Estimated by a model fitted to DFT

ML-predicted r2SCAN+rVV10 gives tetragonal BaSe₃(100) with a bcc Nb(111) overlayer (remark: this method failed a lab check: work of separation) a separation work of 3.79 J/m^2.
ML-predicted r2SCAN+rVV10 predicts that tetragonal SrWO₄(101) with a hexagonal SrIn₂P₂(0001) overlayer has a separation work of 0.63 J/m^2.
ML-predicted r2SCAN+rVV10 predicts that tetragonal LaOBr(001) with a tetragonal HgCdTe₂(001) [zincblende (100)] overlayer has a separation work of 0.17 J/m^2.
ML-predicted r2SCAN+rVV10 gives hexagonal TaSi₂(0001) with a cubic ZrRu(111) overlayer a separation work of 4.92 J/m^2.